Crystal & Method & Remark & ρ [g/cc] \\
\hline
amorphous aluminum yttrium oxynitride (Al$_{0.71}$Y$_{0.29}$O$_{0.734}$N$_{0.51}$) & ML-r²SCAN+rVV10 & a learned potential made the glass & 3.80 \\
amorphous Si$_{0.67}$Sr$_{0.18}$Y$_{0.15}$O$_{1.75}$ & ML-r²SCAN+rVV10 & a learned potential made the glass & 3.22 \\